{"formula": "Ga13In2Ni12Ti", "sg": "Pmm2", "xc": "ML-HSE06", "predicted band gap [eV]": 0.00}
{"formula": "Co2CuHf3", "sg": "P4/mmm", "xc": "ML-r²SCAN", "ΔE_f [eV/atom]": -0.29}
{"formula": "a-S36Se35Ge19Sb10", "xc": "ML-r2SCAN+D3", "remark": "a learned potential made the glass", "predicted E_gap (excl. tail states) [eV]": 1.95}
{"formula": "La0.5Y0.5Al0.5In0.5O3–PbSnO3 heterointerface on SrTiO3(001)", "xc": "an ML model of a dielectric-dependent hybrid+SOC", "remark": "this method failed a lab check", "valence band discontinuity ΔE_v (positive if higher in the first layer) [eV]": -0.77}